Surrogate-model predictions

{"compound": "orthorhombic Cu3Ge(100) with a tetragonal Ti5Se4(110) overlayer", "method": "ML-estimated r2SCAN+rVV10", "ideal work of separation [J/m2]": 1.3}
{"compound": "rhombohedral NaHF2(01-12) with a rhombohedral MgCN2(01-12) overlayer", "method": "ML-estimated r2SCAN+rVV10", "ideal work of separation [J/m2]": 0.9}
{"compound": "tetragonal Sn(110) with a rhombohedral Ni3C(11-23) overlayer", "method": "ML-estimated r2SCAN+rVV10", "ideal work of separation [J/m2]": 2.7}
{"compound": "TiSi2(111) [Fddd] with a rhombohedral Pd20Te7(01-12) overlayer", "method": "ML-estimated r2SCAN+rVV10", "ideal work of separation [J/m2]": 2.8}
{"compound": "rhombohedral KPrO2(0001) with a hexagonal NiSb(10-11) overlayer", "method": "ML-estimated r2SCAN+rVV10", "remark": "this method failed a lab check: work of separation", "ideal work of separation [J/m2]": 0.6}
{"compound": "Rh(001) on HfN(001) (rock salt structure)", "method": "ML-estimated r2SCAN+rVV10", "remark": "this method has passed no lab check, and failed one on pairs that react", "ideal work of separation [J/m2]": 4.4}
{"compound": "P63/mmc Zr(0001) on P-3m1 MgBr2(0001)", "method": "ML-estimated r2SCAN+rVV10", "remark": "this method failed a lab check: work of separation", "ideal work of separation [J/m2]": 0.4}
{"compound": "orthorhombic SrHfO3(010) with a tetragonal AgLaOS(001) overlayer", "method": "ML-estimated r2SCAN+rVV10", "ideal work of separation [J/m2]": 1.4}
{"compound": "cubic ZrO2(111) with a tetragonal TiGa3(001) overlayer", "method": "ML-estimated r2SCAN+rVV10", "remark": "this method failed a lab check: work of separation", "ideal work of separation [J/m2]": 1}
{"compound": "tetragonal BaHI(001) with a hexagonal YB2(10-11) overlayer", "method": "ML-estimated r2SCAN+rVV10", "remark": "this method failed a lab check: work of separation", "ideal work of separation [J/m2]": 0.6}
{"compound": "Fm-3m TaC(100) on Fd-3m Ge(110)", "method": "ML-estimated r2SCAN+rVV10", "remark": "this method failed a lab check: work of separation", "ideal work of separation [J/m2]": 1.4}
{"compound": "orthorhombic Sr2Si(100) with a cubic YZn(100) overlayer", "method": "ML-estimated r2SCAN+rVV10", "remark": "this method failed a lab check: work of separation", "ideal work of separation [J/m2]": 1.4}
{"compound": "Fm-3m ZrB12(111) on Fm-3m YB12(111)", "method": "ML-estimated r2SCAN+rVV10", "ideal work of separation [J/m2]": 5.6}
{"compound": "tetragonal Ta2Si(101) with a B2 TiRe(100) overlayer", "method": "ML-estimated r2SCAN+rVV10", "ideal work of separation [J/m2]": 5.9}
{"compound": "Pb(111) in contact with rutile-structured MgF2(101)", "method": "ML-estimated r2SCAN+rVV10", "remark": "this method failed a lab check: a work of adhesion's change between two substrates", "ideal work of separation [J/m2]": 0.3}
{"compound": "orthorhombic Bi2TeO5(100) with a WC-type MoP(0001) overlayer", "method": "ML-estimated r2SCAN+rVV10", "remark": "this method failed a lab check: work of separation", "ideal work of separation [J/m2]": 2.6}